{"compound": "hexagonal Ag1 S7 Th1 Y3", "space_group": "P63", "method": "ML-r²SCAN", "high-frequency relative permittivity": 6.93}
{"compound": "rhombohedral F4 Ge1 Zn1", "space_group": "R-3m", "method": "ML-HSE", "high-frequency relative permittivity": 2.85}
{"compound": "Ca2Zr3S8", "space_group": "C2/m", "method": "ML-r²SCAN", "ε_elec from r2SCAN": 6.28}
{"compound": "triclinic Ba1 O21 Si4 Sr12", "space_group": "P-1", "method": "ML-r²SCAN", "high-frequency relative permittivity": 3.19}
{"compound": "triclinic Ba1 F12 V2", "space_group": "P-1", "method": "ML-HSE", "high-frequency relative permittivity": 2.51}
{"compound": "SbAsSe3", "space_group": "C2", "method": "ML-r²SCAN", "ε_elec from r2SCAN": 12.5}
{"compound": "hexagonal Li1 Rb5 Sb2", "space_group": "P63/mmc", "method": "ML-r²SCAN", "ε_elec from r2SCAN": 5.65}
{"compound": "Dy4Sc2CrW6O30", "space_group": "P-1", "method": "ML-r²SCAN", "ε_elec from r2SCAN": 3.76}
{"compound": "monoclinic Mo8 O32 Ti1 Zr3", "space_group": "C2", "method": "ML-r²SCAN", "high-frequency relative permittivity": 4.23}
{"compound": "orthorhombic O5 Ti1 Zn3", "space_group": "Pca21", "method": "ML-r2SCAN0", "high-frequency relative permittivity": 4.01}
{"compound": "monoclinic I4 O3 Ta2", "space_group": "C2/c", "method": "ML-r²SCAN", "ε_elec from r2SCAN": 5.92}
{"compound": "monoclinic Fe2 Mo1 O12 W2", "space_group": "P21/c", "method": "ML-PBEsol+U, on the structure from r2SCAN+U", "high-frequency relative permittivity": 4.07}